Estimates, from a fitted model

For each compound: ML-estimated melting temperature [K]; ML-estimated tensile modulus [GPa]
SB2 1909 279
LaNiBr2 1137 40.5
Hg0.96Cd0.04Se 1000 38.6
SNi2 1208 137
BIr2 1899 269
ErCu4Pd 1381 134
Sb4Se5 864 42.8
ZrNiGe 1888 224
Lu26Ge9Rh8 1643 109
Na5La 459 8.2
CoIn2O4 2100 163
Ir0.6566Cr0.0134Se2 1335 129
Ti3Si 1998 185
EuPd12Si6 1505 142
Cs9K4La3MnBr24 919 18.2
Hg0.15Zn0.85S 1594 79
Rb2Co 557 7.0
Mg5Au2 1007 66
Ag2S5 664 30.2
Co2P3 1445 275
K3PrBr6 914 18.0
CsSb2 936 21.8
Tl2Bi 494 26.0
F 78.0 8.9